Predictions of a model fitted to DFT for materials that may not exist (not calculations).

Crystal, Symmetry, Method, Average imaginary part of the interband relative permittivity (800–2500 nm)
Nb2PdCu9, Im-3, ML-r²SCAN, 46.5
La2Ru5InSi2, P4/mbm, ML-r²SCAN, 25.5
Pd12Sn3Sb, P4/mmm, ML-r²SCAN, 44.4
La2Ce2Ni4Ru3Pt, P3m1, ML-r²SCAN, 53.0